We used a machine-learned model to estimate what the named method would give for every value below; these are not calculations or measurements. Some random noise has been added.

As for a vacancy whose nearest neighbours include one C and two N in diamond-cubic Ge (Fd3̄m), the cluster binding energy (isolated neutral vacancy and dopants minus the neutral cluster) with ML-predicted HSE06 comes out at 3.6 eV.
With the ML-predicted HSE06 functional, the capture energy (drop in energy on adding one neutral interstitial to the neutral cluster) for a single vanadium interstitial bound to a vacancy decorated with two Al on adjacent substitutional sites in diamond cubic elemental silicon works out to 2.07 eV.
Result for a pair made of N at a substitutional site and the Zn interstitial in diamond-cubic germanium, ML-predicted HSE06 level, binding energy (positive if they attract) (between neutral defects): 2.94 eV.
Property: binding energy of the complex for neutral defects (energy released on pairing); system: a pair made of platinum at a substitutional site and the manganese interstitial in Ge; ML-predicted HSE06 value: 1.64 eV.
The ML-predicted HSE06 binding energy E_b (neutral pair from neutral constituents, > 0 is attractive) for an In–Be defect pair (In_{Ge}–Be_{Si}) in zinc-blende Si0.5Ge0.5 (F-43m, No. 216, compositionally ordered alloy) is 0.55 eV.
The complex binding energy (energy released on pairing) for neutral pair from neutral constituents for a Mo<sub>Ge</sub>-Ru<sub>Ge</sub> pair in Ge, according to ML-predicted HSE06, is 1.40 eV.
The table lists the ML-predicted HSE06 interstitial trapping energy for interstitial W added to a dopant-vacancy complex of composition C3V in Si-I (remark: all defects neutral) as 3.81 eV.
Within ML-predicted HSE06, the trapping energy (energy released when the neutral cluster binds one more neutral interstitial) for an extra Co atom between lattice sites added to the vacancy-dopant cluster GaV in diamond cubic Si comes to 3.51 eV.
If ML-predicted HSE06 is used for a Va_Si-Mg_Ge pair in zinc blende SiGe (F-43m, atomically ordered alloy), the resulting Eb (neutral defects, positive if bound) is about 2.3 eV.
For a system consisting of a cluster of one P substituted next to a vacancy in Si with C at an interstitial site attached (remark: all defects neutral), the ML-predicted HSE06 interstitial-to-cluster binding energy is 4.6 eV.
[ML-predicted HSE06] The binding energy (positive if they attract) (between neutral defects) for C_Ge–Ru_Si in zincblende SiGe (an ordered alloy) is 0.3 eV.
The short answer is that the ML-predicted HSE06 overall cluster binding energy (all species neutral, positive when more stable than the fully separated parts) for the vacancy-centred Mg3GeV cluster in diamond cubic Si (Fd-3m) is 5.9 eV.
The association energy (neutral defects, positive = bound) that ML-predicted HSE06 assigns to a nearest-neighbor P(Si)–Ag(Si) pair in zinc blende GeSi (long-range-ordered alloy) is 1.0 eV.
Method: ML-predicted HSE06; property: interstitial trapping energy; structure: the defect in α-Ge made by adding the Cl interstitial to a vacant site bordered by three As in substitutional positions (remark: all defects neutral); value: about 2.64 eV.
Going by ML-predicted HSE06, the interstitial trapping energy (energy before capture minus energy after, neutral charge states throughout) for Cu at an interstitial site bound to a vacancy decorated with two Zn on adjacent substitutional sites in diamond-cubic Ge (Fd-3m, cubic) should be 2.2 eV.
